Approximate values: calculated results with some random noise added.

In the case of As for Ge in plane 2 (site 2, with 4 Ge as neighbours) at a contact of amorphous Ti0.50Ge0.50 on Ge, sample 1, the impurity segregation energy from the bulk from approximate r2SCAN (VASP, unrelaxed, k points: 4) is about -0.7 eV.
For Se for Si in plane 2 (site 1, with 1 Ti and 4 Si as neighbours) at a contact of amorphous Ti0.50Si0.50 on Si, sample 2, we find the approximate r2SCAN (VASP, relaxed) impurity segregation energy from the bulk to be about -1.36 eV.
Within the approximate HSE06 + SOC approximation, the impurity segregation energy from the bulk for Sb for Si in plane 3 (site 4, with 4 Si as neighbours) at a contact of amorphous Co0.50Si0.50 on Si, sample 2 takes the value -0.77 eV.
According to approximate r2SCAN (Ansatz, on VASP's structure, k points: 4), the impurity segregation energy from the bulk for the Si0.5Ge0.5/amorphous Ti0.33(Si,Ge)0.67 interface (sample 4) with Al in place of Si at site 1 of layer 5 (neighboring atoms: 1 Ge and 3 Si) equals about -0.2 eV.
The impurity segregation energy from the bulk for the Sn-for-Si substitution in layer 1 of a-Hf0.50Si0.50/Si interface sample 3 (site 2, NN: 3 Hf + 3 Si), according to approximate r2SCAN (VASP, unrelaxed, k points: 4, spin orbit: False), is about 0.28 eV.
For an amorphous Ni0.50Ge0.50 contact on Ge (sample 3) with Se in place of the Ge atom at site 2 in the film (adjacent to 2 Ni and 3 Ge), we find the approximate r2SCAN (Ansatz, on VASP's structure) impurity segregation energy from the bulk to be about -1.7 eV.
The value we adopt for the approximate HSE06 + SOC impurity segregation energy from the bulk of B for Si in plane 2 (site 1, with 1 Ti and 4 Si as neighbours) at a contact of amorphous Ti0.50Si0.50 on Si, sample 11 is -0.72 eV.
The approximate HSE06 + SOC impurity segregation energy from the bulk for S for Si in plane 1 (site 1, with 4 Si as neighbours) at a contact of amorphous Ti0.33Si0.67 on Si, sample 2 is about -1.80 eV.
Based on approximate r2SCAN (VASP, relaxed), the impurity segregation energy from the bulk for Se_Si at the a-Ti0.33Si0.67/Si contact (plane 2, site 3, 4 Si neighbours, sample 1) is estimated at -1.79 eV.
This section concerns In_Si at the a-Ti0.33Si0.67/Si contact (plane 3, site 4, 4 Si neighbours, sample 2), whose impurity segregation energy from the bulk in approximate r2SCAN (VASP, unrelaxed, k points: 2, spin orbit: False) is about -1.1 eV.
